# Learned estimates of DFT results for known or invented materials

ML-r2SCAN and r2SCAN+rVV10 run on BaAs2BrF11 [Pmna] finished: ionic permittivity = 3.04
ML-DFT (r2SCAN) run on SrWSeO4 [Cmcm] finished: ionic permittivity = 8.8
ML-DFT (r2SCAN) run on BaZnAgHgF8 [R32] finished: ionic permittivity = 6.8
ML-r2SCAN and r2SCAN+rVV10 run on CsH3PO3F [P2_1/c] finished: ionic permittivity = 3.04
ML-r2SCAN+U and HSE06 run on MnCr2O4 (manganese chromite) [Pmmn] finished: ionic permittivity = 6.2
ML-DFT (r2SCAN) run on Ga2GeAs2 [Imm2] finished: ionic permittivity = 1.78
ML-DFT (r2SCAN) run on RhSbP [P2_1/c] finished: ionic permittivity = 8.2
ML-DFT (r2SCAN) run on Ag2PbO2 (silver plumbite) [C2/c] finished: ionic permittivity = 5.8
ML-DFT (r2SCAN) run on MgGa2PoTe3 [P1] finished: ionic permittivity = 2.80
ML-DFT (r2SCAN) run on ordered Mg0.5Zn0.5InF3 [Fm-3m] finished: ionic permittivity = 52
ML-r2SCAN and r2SCAN+rVV10 run on SrCa2SnSe4 [P2/m] finished: ionic permittivity = 22.6
ML-DFT (r2SCAN) run on CaSc2O4 (calcium scandate) [Cmcm] finished: ionic permittivity = 16.8